Properties predicted by machine learning (not first-principles results)

When barium tin oxide (Ba$_{3}$Sn$_{2}$O$_{7}$) (R$\bar{3}$c) is calculated with ML-r2SCAN, the average phonon frequency is 275 cm^-1.
When MgCaZnSbAs (Cmc2$_{1}$) is calculated with ML-r2SCAN+rVV10, the average phonon frequency is 156 cm^-1.
When Zn$_{3}$TeSe$_{2}$ (P3m1) is calculated with ML-r2SCAN, the average phonon frequency is 143 cm^-1.
When gallium indium oxide (GaInO$_{3}$) (Pnma) is calculated with ML-r2SCAN+U, the average phonon frequency is 353 cm^-1.
We ran ML-r2SCAN+U on MnHf(BO$_{3}$)$_{2}$ (R$\bar{3}$) and found that its average phonon frequency is 520 cm^-1.
When intermetallic U$_{5}$Sn$_{4}$ (P6$_{3}$/mcm) is calculated with ML-r2SCAN, the average phonon frequency is 92 cm^-1.
When CaI2 (P21/c) is calculated with ML-r2SCAN+rVV10, the average phonon frequency is 98 cm^-1.
We ran ML-r2SCAN+U on tin chromium oxide (SnCr$_{2}$O$_{6}$) (C2/m) and found that its average phonon frequency is 405 cm^-1.
We ran ML-r2SCAN on copper scandium fluoride (Cu$_{7}$ScF$_{12}$) (R$\bar{3}$) and found that its average phonon frequency is 216 cm^-1.
We ran ML-r2SCAN+rVV10 on Cu$_{2}$ZnSiTe$_{4}$ (I$\bar{4}$2m) and found that its average phonon frequency is 149 cm^-1.
We ran ML-r2SCAN on Mg$_{3}$AsF$_{3}$ (Pm$\bar{3}$m) and found that its average phonon frequency is 250 cm^-1.
We ran ML-r2SCAN on LiPbSb$_{3}$O$_{9}$ (P$\bar{1}$) and found that its average phonon frequency is 371 cm^-1.
When Ba2CrAsO6 (Fm-3m) is calculated with ML-r2SCAN+U, the average phonon frequency is 324 cm^-1.
When Ca2SmOsO6 (Fm-3m) is calculated with ML-r2SCAN, the average phonon frequency is 313 cm^-1.
We ran ML-r2SCAN+rVV10 on calcium beryllium telluride (CaBeTe$_{2}$) (C2/m) and found that its average phonon frequency is 185 cm^-1.
When ZrScFe2P2 (Pnma) is calculated with ML-r2SCAN, the average phonon frequency is 240 cm^-1.
We ran ML-r2SCAN on intermetallic InZn$_{2}$ (Imma) and found that its average phonon frequency is 108 cm^-1.
We ran ML-r2SCAN on Ba3RuO5 (Immm) and found that its average phonon frequency is 249 cm^-1.
We ran ML-r2SCAN+rVV10 on Sc4GeSb2Te (I-42m) and found that its average phonon frequency is 159 cm^-1.
We ran ML-r2SCAN on V3BO6 (Pnma) and found that its average phonon frequency is 472 cm^-1.
We ran ML-r2SCAN on RbNbO3 (Pnma) and found that its average phonon frequency is 314 cm^-1.
We ran ML-r2SCAN on strontium aluminum tungsten oxide (Sr$_{3}$Al$_{2}$WO$_{9}$) (P$\bar{3}$m1) and found that its average phonon frequency is 363 cm^-1.
We ran ML-r2SCAN on Ba8LaY7Ag8Se16S8 (P2/m) and found that its average phonon frequency is 127 cm^-1.
We ran ML-r2SCAN+U on NaFePO$_{4}$ (P2$_{1}$/c) and found that its average phonon frequency is 432 cm^-1.
We ran ML-r2SCAN on intermetallic HfCuSc (P6$_{3}$mc) and found that its average phonon frequency is 143 cm^-1.
We ran ML-r2SCAN on GeSnZr4Se4S4 (F-43m) and found that its average phonon frequency is 174 cm^-1.
When bismuth scandium uranium oxide (BiScUO$_{6}$) (P$\bar{3}$1c) is calculated with ML-r2SCAN, the average phonon frequency is 306 cm^-1.
We ran ML-r2SCAN on HfTi$_{2}$Ni$_{3}$PtAs$_{4}$ (Pm) and found that its average phonon frequency is 181 cm^-1.
When cesium samarium telluride (CsSmTe$_{2}$) (R$\bar{3}$m) is calculated with ML-r2SCAN+rVV10, the average phonon frequency is 84 cm^-1.
When chromium carbide (Cr$_{23}$C$_{6}$) (Fm$\bar{3}$m) is calculated with ML-r2SCAN, the average phonon frequency is 301 cm^-1.
We ran ML-r2SCAN+U on Ba2MnMoO6 (I4/m) and found that its average phonon frequency is 291 cm^-1.
When barium niobium copper oxide (Ba$_{2}$Nb$_{6}$CuO$_{13}$) (Cm) is calculated with ML-r2SCAN, the average phonon frequency is 329 cm^-1.